La4ZrZn5 (P4/mmm), (113) surface by ML-DFT-r2SCAN → surface energy 1.07 J/m²
tetragonal Sr3SiO5(110) grown on tetragonal Mo5Ge3(101) by ML-r2SCAN+rVV10 (remark: this method failed a lab check) → work of separation 1.57 J/m²
Ba6In5N(20-25) surface (R-3c) by ML-DFT-r2SCAN → work function 2.47 eV
a-Si16.8Mg13.5Al7.8Hf2.9O48.5N10.6 by ML-r2SCAN+rVV10 (remark: a learned potential made the glass) → formation energy -2.72 eV/atom
a-Mg-Sc-O (cation ratio Mg:Sc = 66:34) by ML-DFT-HSE06 (remark: a learned potential made the glass) → estimated gap with tail states 4.68 eV
LaZrNi2Zn (I-4m2) by ML-DFT-r2SCAN → plasma frequency 3.62 eV
rhombohedral RbHoS2(10-11) on top of trigonal SiO2(10-11), coincidence cell 2 by ML-r2SCAN+rVV10 with HSE06 band edges (remark: 4f levels left out) → valence offset (film less substrate) 3.70 eV
Sn3Si (Pmc21) by ML-DD-RSH-CAM with spin-orbit coupling → estimated band gap 0.46 eV
Hg2SnSiP4 (Fddd) by ML-DFT-r2SCAN → mean lattice thermal conductivity with one isotope of each element at 300 K by the Boltzmann equation in r2SCAN 1.60 W/(m K)
V3Al on an a-HfO2 substrate by ML-DFT-r2SCAN (remark: a learned potential made the glass; this method failed a lab check) → effective work function 3.71 eV
Be2YIrO6 (Fm-3m) by ML-DFT-PBEsol → phonon-limited resistivity at 300 K 85 μΩ cm
SrGd2O4 (Fd-3m) by ML-r2SCAN and HSE06 → static dielectric constant 14.3
Ni impurity in Mo at T = 500 K by ML-DFT-r2SCAN → free energy of segregation to grain boundaries -1.24 eV
Zr2Mn3GaW2S16 (P-1) by ML-DFT-HSE06 → electronic permittivity 8.6
Ag (Fm-3m), dilute P solute by ML-DFT-r2SCAN → heat of solution from its element 0.77 eV
a-Si25.4Y13.1O43.7N17.8 by ML-DFT-r2SCAN (remark: a learned potential made the glass) → formation energy -2.63 eV/atom
junction between MgS0.5625Se0.3125Te0.125 and HgMgS (50% Hg), strained to GaSb (001) by ML-HSE06 + spin-orbit coupling (remark: this method failed a lab check) → hole barrier from the first layer into the second -0.01 eV
Li12BiNb3O16 (R3m) by ML-PBE0 → estimated band gap 4.98 eV
Be3TaO2(OH)N2 (Pm) by ML-r2SCAN+rVV10 → shear modulus 93 GPa
hexagonal PdTe(0001)/rhombohedral CaMgC2O6(10-14) stack by ML-r2SCAN+rVV10 with HSE06 band edges (remark: this method failed a lab check) → electron barrier 3.76 eV
junction between InGaAs (93.75% In) and In0.1875Al0.8125As0.875Sb0.125, strained to InP (001) by ML-HSE06 + spin-orbit coupling (remark: this method failed a lab check) → electron barrier from the first layer into the second 1.01 eV
K2BiTe3(100) surface (P-1) by ML-DFT-r2SCAN → surface energy 0.15 J/m²
arsenopyrite-type rhodium diantimonide, point defect Te_{Sb} by ML-r2SCAN with HSE06 band edges (remark: further charges may be stable) → transition level above valence band (+1/0) 0.20 eV
Gd(SH)3 (P63/m) by ML-DFT-r2SCAN (remark: without LO-TO splitting) → highest zone-center phonon 2744 cm⁻¹